Task: estimate the ML-r²SCAN+rVV10 result for PtSn(101̄1) covered by YB₂(101̄1).
Answer: shortest distance across the interface 2.14 Å

Task: estimate the ML-r²SCAN+rVV10 result for BaCu₂O₂(001) covered by TmIn₃(111).
Answer: shortest distance across the interface 2.13 Å

Task: estimate the ML-r²SCAN+rVV10 result for InPS₄(100) covered by MoSi₂(001).
Answer: shortest distance across the interface 2.15 Å

Q: What does ML-r²SCAN+rVV10 give for AlAs(110) covered by ZnGeAs₂(110)?
A: The shortest distance across the interface is 2.41 Å.